| Formula | Symmetry | System | Theory | Remark | Result |
|---|---|---|---|---|---|
| tetragonal Al8RuFe6(2 1 2) | P4/mmm | - | ML-DFT-LDA | - | surface formation energy 2.46 J m⁻² |
| Fe73Al7Si5B15 glass (at.%) | - | - | ML-r²SCAN | a learned potential made the glass | density ρ 6.89 g/cm3 |
| orthorhombic LiGeO3 | Pmma | - | ML-r²SCAN+rVV10 | - | mh 3.8 mₑ |
| NbSe2(0001) [P63/mmc] deposited on Ba3P14(010) [P21/c] | - | - | ML-r²SCAN+rVV10 with HSE06 band edges | this method failed a lab check | electron barrier height 1.55 eV |
| orthorhombic RuONCl3 | Cmcm | - | ML-r²SCAN | - | formation energy from the elements -0.56 eV per atom |
| monoclinic Sr2TiO4 (strontium orthotitanate) | P21/c | point defect Cu_{i}, in the growth environment that most promotes this defect | ML-r²SCAN with HSE06 band edges | further charges may be stable | formation energy (EF = Eg/2) 1.91 eV |
| amorphous Si0.49Ti0.42La0.09O1.57N0.26 | - | - | ML-r²SCAN | a learned potential made the glass | estimated bandgap with tail states 2.39 eV |
| monoclinic Ca2Sr5Ba4(2 0 1) | C2/m | - | ML-r²SCAN | - | E_ads of HCOO (r2SCAN) -3.77 eV |